Approximate values from a learned model for materials that may not exist (not simulated directly).

Task: estimate the ML-r²SCAN+U result for BaAl2O4 (P4122).
Answer: hole mass 4 m0

Q: What does ML-r²SCAN with HSE06 band edges give for Cu-site Ni (Ni(Cu)) in CuAlO2 (P63/mmc) (Δμ at the growth limit of lowest defect ΔHf) (remark: further charges may be stable)?
A: The E_form (EF at midgap) is 1.5 eV.

Task: estimate the ML-r²SCAN+rVV10 with HSE06 band edges result for cation-ordered rock-salt Li3NbO4(110)/tetragonal CuInSe2(110).
Answer: valence-band edge of Li3NbO4 above that of CuInSe2 -2.9 eV

Q: What does ML-r²SCAN+rVV10 give for Al(111) deposited on W2C(111) (remark: this method failed a lab check)?
A: The interfacial cleavage energy is 3.1 J/m².

Task: estimate the ML-r²SCAN+rVV10 result for the (110) facet of CO2 (I-43m).
Answer: ionisation energy 9.5 eV

Task: estimate the ML-HSE06 result for Ni vacancy in NiSeO4 (Cmcm) (remark: further charges may be stable).
Answer: (0/-1) level relative to the valence band maximum 1.3 eV

Task: estimate the ML-r²SCAN result for the (011) facet of Sc3Ni2Sn3Ir4Pt (P1).
Answer: work function 4.0 eV

Task: estimate the ML-r²SCAN result for a dilute Ca solute in Al (P63/mmc).
Answer: solution energy relative to the elemental solute 0.2 eV